ML estimates (not calculations)

formula & space group & functional & remark & predicted band gap [eV] \\
\hline
Mg$_{2}$B$_{6}$O$_{11}$ & P2$_{1}$/c, monoclinic & ML-HSE & - & 7.96 \\
Ca2As2O7 & C2/m & ML-PBE0 & - & 6.61 \\
NaCSO$_{3}$P$_{3}$·H$_{2}$O & P2$_{1}$/c, monoclinic & ML-HSE & - & 5.57 \\
perovskite rubidium cobalt fluoride & - & ML-HSE & - & 5.14 \\
Fr$_{2}$TlMo$_{3}$F$_{12}$ & C2/m, monoclinic & ML-HSE & - & 3.34 \\
Cs$_{2}$Cd$_{3}$ScF$_{12}$ & R$\bar{3}$m, rhombohedral & ML-HSE & - & 0.00 \\
K$_{5}$TlI$_{6}$ & C2/c, monoclinic & ML-HSE & - & 4.53 \\
HfSe & C222$_{1}$, orthorhombic & ML-HSE & - & 0.00 \\
TlScFe$_{2}$O$_{6}$ & Pmn2$_{1}$, orthorhombic & ML-HSE & - & 2.54 \\
Ga$_{2}$B$_{4}$C$_{3}$S$_{3}$ & P1, triclinic & ML-DD-RSH-CAM & - & 2.13 \\
Sr$_{2}$CaAsCl$_{3}$ & P4/mmm, tetragonal & ML-HSE & - & 2.25 \\
AgErO$_{2}$ & P6$_{3}$/mmc, hexagonal & ML-HSE & 4f levels left out & 3.71 \\